Values estimated by a neural network for real and hypothetical materials.

Crystal & Symmetry & System & Theory & Surface energy γ [J/m2] \\
\hline
Au2Ca3FCu2Zn4Si6 & C2/m & (31-1) surface & ML-r2SCAN & 0.9 \\
BaLiSe$_{3}$Y & Cmcm & (001) slab & ML-r2SCAN+rVV10 & 0.7 \\
CsCuGeS4 & P42/mnm & (110) surface & ML-r2SCAN+rVV10 & 0.2 \\
MgPd$_{2}$Sn & I4/mmm & (213) slab & ML-r2SCAN & 1.1 \\
WS$_{2}$ (tungsten disulfide) & I4$_{1}$/amd & (114) slab & ML-r2SCAN & 0.5 \\
Fe$_{6}$IrLi & P4/mmm & (001) slab & ML-r2SCAN & 1.8 \\
CaCd$_{3}$S$_{4}$ & Pmn2$_{1}$ & (121) slab & ML-r2SCAN+rVV10 & 0.6 \\
LaNbSi & Cmcm & (010) surface & ML-r2SCAN & 0.6 \\
Mg2LaSiN & P63/mmc & (0001) surface & ML-r2SCAN & 1.1 \\
GdGa10N7O & P-1 & (001) surface & ML-r2SCAN & 1.1 \\
CMo$_{4}$Ta & P4/nmm & (100) slab & ML-r2SCAN & 2.8 \\
Rh2HfGa & Cmcm & (100) surface & ML-r2SCAN & 2.0 \\
BiLi$_{2}$Mg$_{3}$SbTe & P3m1 & (11$\bar{2}$0) slab & ML-r2SCAN+rVV10 & 0.6 \\
Hf$_{3}$NPd$_{2}$ & Cmmm & (221) slab & ML-PBEsol & 1.9 \\
O$_{6}$Sn$_{2}$Ti & P4$_{2}$/mnm & (100) slab & ML-r2SCAN+rVV10 & 1.5 \\
Ca4MgPb3 & I4/mcm & (102) surface & ML-r2SCAN+rVV10 & 0.8 \\